# Values estimated by a neural network for possibly hypothetical materials (not first-principles results)

* high-barium disilicate: ML-DFT (r2SCAN) valence-band hole effective mass 7.9 mₑ
* barium technetium oxide Ba3Tc2O8 in R-3m, no. 166: ML-DFT (r2SCAN) valence-band hole effective mass 6.1 mₑ
* calcium gallium sulfide (CaGa2S4) in R-3m, no. 166: ML-r²SCAN+rVV10 valence-band hole effective mass 1.82 mₑ
* C9H8N3O5SV in P21/m: ML-r²SCAN+rVV10 valence-band hole effective mass 3.6 mₑ
* K2Sb3IrCl16F5 in P2/m: ML-r²SCAN+rVV10 valence-band hole effective mass 9.1 mₑ
* Cd3As2H9N in P1: ML-r²SCAN+rVV10 valence-band hole effective mass 1.07 mₑ
* sodium hafnium chloride NaHf2Cl6 in C2/m, no. 12: ML-r²SCAN+U valence-band hole effective mass 3.8 mₑ
* Rb4NiP2 in R-3m: ML-r²SCAN+rVV10 valence-band hole effective mass 4.7 mₑ
* NiH20C18S2Br2N3 in P-1, no. 2: ML-r²SCAN+rVV10 valence-band hole effective mass 13.2 mₑ
* CoMg2SiO4 in Cm: ML-r²SCAN+U valence-band hole effective mass 2.33 mₑ
* lanthanum rhodium oxide (LaRhO3) in R-3, no. 148: ML-DFT (r2SCAN) valence-band hole effective mass 4.0 mₑ
* AgF6NaSi in Pnma, no. 62: ML-DFT (r2SCAN) valence-band hole effective mass 19.4 mₑ
* Cl6K3O in Pbam, no. 55: ML-DFT (r2SCAN) valence-band hole effective mass 11.9 mₑ
* Hg3S2Se in Pnma, no. 62: ML-r²SCAN+rVV10 valence-band hole effective mass 0.80 mₑ
* Nb8O48Sb7ScTi8 in Immm, no. 71: ML-DFT (r2SCAN) valence-band hole effective mass 3.08 mₑ
* magnesium barium oxide Mg4BaO5 in C2/m, no. 12: ML-r²SCAN+U valence-band hole effective mass 1.85 mₑ
* SrAl6Zn3Ge3Se20 in Fdd2: ML-r²SCAN+rVV10 valence-band hole effective mass 3.8 mₑ
* ordered Rb0.5Na0.5AgI2 in P2/m, no. 10: ML-r²SCAN+rVV10 valence-band hole effective mass 1.13 mₑ
* Ba3In2SiBi2Te2 in P1: ML-r²SCAN+rVV10 valence-band hole effective mass 0.55 mₑ
* H6N2O2Si in Ibam, no. 72: ML-r²SCAN+rVV10 valence-band hole effective mass 4.2 mₑ
* AgAuBi2CdCs2 in P21/c, no. 14: ML-DFT (r2SCAN) valence-band hole effective mass 0.75 mₑ
* calcium phosphide Ca3P4 in Fdd2, no. 43: ML-DFT (r2SCAN) valence-band hole effective mass 1.56 mₑ
* TlLa2VO6 in I4/m: ML-DFT (r2SCAN) valence-band hole effective mass 1.60 mₑ
* NaBaBe2(BO3)2F in Cc: ML-DFT (r2SCAN) valence-band hole effective mass 4.8 mₑ